Estimates, from a fitted model

Ni4Ta2Se9 has an ML-estimated zero-frequency dielectric constant that is 35.0.

Y2GeAs3 has an ML-estimated C_11 of 103 GPa at room temperature.